# Predictions of a model fitted to DFT for real and hypothetical materials (not first-principles results)

compound	space group	functional	predicted electronic band gap [eV]
Ag$_{24}$Sb$_{8}$Te$_{32}$Pt$_{7}$Rh	#12	ML-hybrid DFT (HSE06)	0.00